{"compound": "Sr3Bi2Sb4Te2O14", "space_group": "Cm, No. 8", "system": "temperature: 300", "method": "ML-DFT (r2SCAN)", "direction-averaged phonon thermal conductivity of the isotopically pure crystal at 300 K from the Boltzmann transport equation with r2SCAN [W m⁻¹ K⁻¹]": 1.08}
{"compound": "HgCdOS", "space_group": "R3m, No. 160", "system": "Pm_{Hg}, optimal growth conditions for forming the defect", "method": "ML-r2SCAN+rVV10 with HSE06 band edges", "remark": "further charges may be stable", "midgap formation energy [eV]": 1.00}